- triclinic Ca₂B₂O₅ (P-1): ML-DFT-HSE06 estimated Eg 6.53 eV
- trigonal FeAsO₄ (P3₁21), Fe self-interstitial (Feᵢ): ML-r2SCAN with HSE06 band edges (remark: further charges may be stable) E(+/0) - E_VBM 3.88 eV
- rhombohedral MgGeF₆ (R-3): ML-r2SCAN, quasi-harmonic to first order mean linear thermal expansion coefficient at 300 K from r2SCAN 22.9 ppm/K
- amorphous As44Zn9Sb8Bi39: ML-r2SCAN with HSE06's shift (remark: a learned potential made the glass; this method failed a lab check) estimated Tauc gap 0.64 eV
- trigonal MgMnPtN₆ (P312), at 300 K: ML-DFT-r2SCAN lattice thermal conductivity without isotope scattering 12.0 W/(m K)
- strontium germanate/potassium niobate interface (substrate: PrScO₃(001)): an ML model of a dielectric-dependent hybrid with spin–orbit coupling (remark: this method failed a lab check) VBM of SrGeO₃ relative to KNbO₃ 0.18 eV
- LiYNa2Sb2 (P-3m1): ML-DFT-r2SCAN E_f -0.87 eV/atom
- monoclinic BiAlTe₃ (P2/m), Te hopping between interstitial positions, path: the easiest: ML-r2SCAN+rVV10 on a learned potential's paths activation barrier for hopping 0.30 eV